Calculated results with some random noise added

1. HfO2 (Pca21), Ti_Hf-V_O pair: approximate HSE06 pair binding energy at total charge -4 0.1 eV